Estimated by a model fitted to DFT

| Compound | Symmetry | Case | Method | Remark | Result |
|---|---|---|---|---|---|
| 4H-carborundum | - | nearest-neighbor Na_i–Cr_i pair | ML-HSE | shallow levels aren't counted | (+1/+2) CTL above the VBM 1.82 eV |
| HfO2 | Pca21 | Nb on Hf's site next to Sr on Hf's site | ML-HSE | shallow levels aren't counted | (−1/+1) CTL above the VBM 1.06 eV |
| alpha-Al2O3 | R-3c | Sc on Al's site next to a vacancy of O | ML-HSE | shallow levels aren't counted | (0/+1) CTL above the VBM 4.02 eV |
| elemental silicon-I | - | nearest-neighbor Mn_i–Ge_Si pair | ML-HSE | - | association energy (Ge_Si^0 + Mn_i^0 ⇌ (Ge_Si–Mn_i)^0, energy released on pairing) 0.02 eV |
| tetragonal germanium(IV) oxide | - | nearest-neighbor Na_Ge–Cl_O pair | ML-estimated HSE | shallow levels aren't counted | (+1/+2) CTL above the VBM 0.14 eV |
| BN | F-43m | C on B's site next to K on B's site | ML-HSE | shallow levels aren't counted | (0/+1) CTL above the VBM 1.33 eV |
| hexagonal gallium mononitride | - | nearest-neighbor Ti_Ga–O_N pair | ML-predicted HSE | shallow levels aren't counted | (+1/+2) CTL above the VBM 2.03 eV |
| zinc-blende ZnTe | - | nearest-neighbor Zn_i–Mg_Zn pair | ML-estimated HSE | - | association energy (Mg_Zn^0 + Zn_i^0 ⇌ (Mg_Zn–Zn_i)^0, energy released on pairing) 0.21 eV |
| wurtzite aluminium nitride | - | interstitial vanadium atom neighboring lithium on the aluminum site | estimated HSE | shallow levels aren't counted | (−1/0) CTL below the CBM 1.68 eV |
| baddeleyite (zirconium(IV) oxide) | - | nearest-neighbor K_i–W_Zr pair | ML-predicted HSE | - | association energy (W_Zr^-1 + K_i^+1 ⇌ (W_Zr–K_i)^0, energy released on pairing) 0.48 eV |
| monoclinic hafnium zirconate | Pc, #7 | nearest-neighbor Na_Zr–Na_Zr pair, atomically ordered alloy | ML-estimated HSE | - | association energy (Na_Zr^0 + Na_Zr^+1 ⇌ (Na_Zr–Na_Zr)^+1, energy released on pairing) 1.16 eV |
| alpha-quartz SiO2 | P3221 | Cd on Si's site next to Hf on Si's site | ML-estimated HSE | shallow levels aren't counted | (−1/0) CTL above the VBM 2.34 eV |